These calculated values have been blurred a little, so none is exact

Within approximate HSE06, the Si_Hf-Ta_Hf pair in polar orthorhombic HfO2 is found to have a binding energy (positive if they attract) (between neutral defects) of 0.03 eV.